Surrogate-model predictions

{"compound": "zinc-blende GaAs", "space_group": "F-43m", "system": "Si on Ga's site next to interstitial Cu", "method": "ML-predicted HSE06 hybrid DFT", "binding energy (positive if they attract) (Si_Ga(+1) + Cu_i(-1) → Si_Ga–Cu_i(0)) [eV]": 0.71}
{"compound": "HfZrO4", "space_group": "Pc", "system": "In on Zr's site next to Ti on Zr's site, an ordered alloy", "method": "ML-HSE06 hybrid DFT", "binding energy (positive if they attract) (In_Zr(-1) + Ti_Zr(0) → In_Zr–Ti_Zr(-1)) [eV]": 0.13}
{"compound": "alpha-quartz SiO2", "system": "pair made of Sn substituting for Si and K substituting for Si", "method": "ML-predicted HSE06 hybrid DFT", "binding energy (positive if they attract) (K_Si(-3) + Sn_Si(0) → K_Si–Sn_Si(-3)) [eV]": 0.12}
{"compound": "monoclinic ZrO2", "space_group": "P21/c", "system": "pair made of Na substituting for Zr and Ag substituting for Zr", "method": "ML-predicted HSE06 hybrid DFT", "binding energy (positive if they attract) (Ag_Zr(-2) + Na_Zr(-3) → Ag_Zr–Na_Zr(-5)) [eV]": -0.55}
{"compound": "c-BN", "system": "pair made of P substituting for N and Ca substituting for B", "method": "ML-HSE06 hybrid DFT", "binding energy (positive if they attract) (Ca_B(+1) + P_N(+2) → Ca_B–P_N(+3)) [eV]": 3.16}
{"compound": "4H-SiC", "space_group": "P63mc", "system": "B on C's site next to interstitial N", "method": "surrogate HSE06 hybrid DFT", "binding energy (positive if they attract) (B_C(0) + N_i(+1) → B_C–N_i(+1)) [eV]": 2.57}
{"compound": "zinc-blende SiGe", "space_group": "F-43m", "system": "interstitial Mn next to interstitial O, an ordered alloy", "method": "ML-predicted HSE06 hybrid DFT", "binding energy (positive if they attract) (Mn_i(+1) + O_i(0) → Mn_i–O_i(+1)) [eV]": 0.62}
{"compound": "wurtzite GaN", "system": "pair made of an O interstitial and Cu substituting for Ga", "method": "ML-estimated HSE06 hybrid DFT", "binding energy (positive if they attract) (Cu_Ga(0) + O_i(0) → Cu_Ga–O_i(0)) [eV]": 1.11}
{"compound": "alpha-Ge", "system": "pair made of a substitutional Te dopant and a substitutional S dopant", "method": "estimated HSE06 hybrid DFT", "binding energy (positive if they attract) (S_Ge(0) + Te_Ge(+2) + 2 e⁻ → S_Ge–Te_Ge(0)) [eV]": 1.67}
{"compound": "zinc-blende ZnS", "system": "pair made of an O interstitial and Fe substituting for Zn", "method": "ML-HSE06 hybrid DFT", "binding energy (positive if they attract) (Fe_Zn(0) + O_i(0) → Fe_Zn–O_i(0)) [eV]": 0.32}
{"compound": "diamond cubic Si", "system": "pair made of a Cl interstitial and a substitutional Zn dopant", "method": "ML-predicted HSE06 hybrid DFT", "binding energy (positive if they attract) (Zn_Si(-2) + Cl_i(+1) → Zn_Si–Cl_i(-1)) [eV]": 1.51}
{"compound": "cubic Sc2O3", "space_group": "Ia-3", "system": "B on Sc's site next to B on Sc's site", "method": "ML-estimated HSE06 hybrid DFT", "binding energy (positive if they attract) (between neutral defects) [eV]": 0.7}
{"compound": "2H-WS2", "space_group": "P63/mmc", "system": "pair made of Sr substituting for W and Al substituting for W", "method": "estimated HSE06 hybrid DFT", "binding energy (positive if they attract) (between neutral defects) [eV]": 1.33}
{"compound": "alpha-Al2O3", "system": "pair made of a Li interstitial and Y substituting for Al", "method": "ML-HSE06 hybrid DFT", "binding energy (positive if they attract) (between neutral defects) [eV]": 0.52}
{"compound": "CuAu-I ordered In0.5Ga0.5As", "system": "pair made of a Cl interstitial and Te substituting for As, atomically ordered alloy", "method": "ML-HSE06 hybrid DFT", "binding energy (positive if they attract) (Fermi level at the conduction band's bottom) [eV]": 0.45}
{"compound": "o-HfO2", "space_group": "Pca21", "system": "pair made of a K interstitial and Sn substituting for Hf", "method": "surrogate HSE06 hybrid DFT", "binding energy (positive if they attract) (Sn_Hf(-2) + K_i(+1) → Sn_Hf–K_i(-1)) [eV]": 0.79}
{"compound": "bixbyite In2O3", "space_group": "Ia-3", "system": "pair made of an O self-interstitial and K substituting for In", "method": "ML-estimated HSE06 hybrid DFT", "binding energy (positive if they attract) (K_In(-2) + O_i(0) → K_In–O_i(-2)) [eV]": 0.51}
{"compound": "zinc-blende GaSb", "space_group": "F-43m", "system": "pair made of Cd substituting for Ga and C substituting for Sb", "method": "ML-estimated HSE06 hybrid DFT", "binding energy (positive if they attract) (C_Sb(-1) + Cd_Ga(-1) → C_Sb–Cd_Ga(-2)) [eV]": 0.02}
{"compound": "ZrSiO4", "space_group": "I41/amd", "system": "pair made of an O vacancy defect and Fe substituting for Zr", "method": "ML-estimated HSE06 hybrid DFT", "binding energy (positive if they attract) (Fe_Zr(-2) + v_O(0) → Fe_Zr–v_O(-2)) [eV]": 0.74}
{"compound": "wurtzite AlN", "space_group": "P63mc", "system": "Ge on Al's site next to Se on N's site", "method": "ML-predicted HSE06 hybrid DFT", "binding energy (positive if they attract) (Ge_Al(-1) + Se_N(+1) → Ge_Al–Se_N(0)) [eV]": 1.38}
{"compound": "ZnGaInO4", "space_group": "P2/m", "system": "pair made of Ca substituting for Zn and Ca substituting for Ga, atomically ordered alloy", "method": "ML-HSE06 hybrid DFT", "binding energy (positive if they attract) (between neutral defects) [eV]": 0.1}
{"compound": "cubic Y2O3", "space_group": "Ia-3", "system": "B on Y's site next to Se on O's site", "method": "ML-estimated HSE06 hybrid DFT", "binding energy (positive if they attract) (Fermi level at the conduction band's bottom) [eV]": 1.52}
{"compound": "Si2N2O", "space_group": "Cmc21", "system": "C on O's site next to interstitial H", "method": "surrogate HSE06 hybrid DFT", "binding energy (positive if they attract) (between neutral defects) [eV]": 4.16}
{"compound": "diamond (C)", "system": "pair made of a substitutional Li dopant and a substitutional In dopant", "method": "ML-estimated HSE06 hybrid DFT", "binding energy (positive if they attract) (In_C(0) + Li_C(+1) → In_C–Li_C(+1)) [eV]": 6.87}
{"compound": "2H-WSe2", "space_group": "P63/mmc", "system": "Mo on W's site next to Re on W's site", "method": "ML-predicted HSE06 hybrid DFT", "binding energy (positive if they attract) (Fermi level at the valence band's top) [eV]": -0.16}
{"compound": "rutile GeO2", "system": "pair made of a Li interstitial and Cd substituting for Ge", "method": "ML-predicted HSE06 hybrid DFT", "binding energy (positive if they attract) (Cd_Ge(-2) + Li_i(+1) → Cd_Ge–Li_i(-1)) [eV]": 1.11}
{"compound": "wurtzite BeO", "system": "pair made of a K interstitial and a Fe interstitial", "method": "ML-predicted HSE06 hybrid DFT", "binding energy (positive if they attract) (Fe_i(+3) + K_i(+1) → Fe_i–K_i(+4)) [eV]": -1.67}
{"compound": "β-Ga2O3", "space_group": "C2/m", "system": "pair made of Zn substituting for Ga and Nb substituting for Ga", "method": "estimated HSE06 hybrid DFT", "binding energy (positive if they attract) (Fermi level at the conduction band's bottom) [eV]": 0.11}
{"compound": "α-SnO", "space_group": "P4/nmm", "system": "pair made of a Na interstitial and Ga substituting for Sn", "method": "ML-HSE06 hybrid DFT", "binding energy (positive if they attract) (Ga_Sn(-1) + Na_i(+1) → Ga_Sn–Na_i(0)) [eV]": 0.42}
{"compound": "zinc-blende ZnTe", "system": "pair made of a Te vacancy defect and S substituting for Te", "method": "ML-predicted HSE06 hybrid DFT", "binding energy (positive if they attract) (S_Te(0) + v_Te(+2) → S_Te–v_Te(+2)) [eV]": 0.13}
{"compound": "rutile SnO2", "system": "pair made of Ga substituting for Sn and Cl substituting for O", "method": "estimated HSE06 hybrid DFT", "binding energy (positive if they attract) (Cl_O(+1) + Ga_Sn(0) → Cl_O–Ga_Sn(+1)) [eV]": 1.06}
{"compound": "wurtzite ZnO", "space_group": "P63mc", "system": "Fe on Zn's site next to S on O's site", "method": "surrogate HSE06 hybrid DFT", "binding energy (positive if they attract) (between neutral defects) [eV]": 0.12}